Estimated by a model fitted to DFT

monoclinic ZrO₂, interstitial boron diffusion, 1- charge state
functional: ML-estimated DFT (r2SCAN)
migration barrier: 1.68 eV

HfSiO4 (I41/amd), Co migration by the interstitial mechanism, zircon-type, charge +3
functional: surrogate hybrid DFT (HSE06)
migration barrier: 1.07 eV